Task: estimate the ML-r²SCAN result for Ba3Ga2NbO9 in P-3m1.
Answer: predicted band-gap energy 0.00 eV

Task: estimate the ML-r2SCAN+rVV10 with HSE06 band edges result for As on Se's site in AgGaP2Se6 in P-31c (remark: further charges may be stable).
Answer: acceptor ionization energy (-/0) 0.83 eV

Q: What does ML-r2SCAN+rVV10 give for bilayer VPtTe5 (remark: this method failed a lab check)?
A: The interlayer separation energy is 0.379 J/m².

Task: estimate the ML-r2SCAN+D3 result for amorphous Al9Sb16Te75 (remark: a learned potential made the glass).
Answer: predicted electronic band gap ignoring tail states 0.95 eV